AgCa2Pt3Zn4 in P-4m2 / ML-r2SCAN meta-GGA / ε″ (interband, 2 eV) 14.7
CoMnO6Sc2 in C2/c / ML-r2SCAN+U / highest zone-center longitudinal optical phonon frequency 729 cm⁻¹
SrGaGe2Pt6 in P-4m2 / ML-r2SCAN meta-GGA / avg. Im ε_inter for λ from 800 to 2500 nm 31.0
In3Si4Sr2 in P21/c / ML-r2SCAN meta-GGA / reflectivity at 650 nm 56.5 %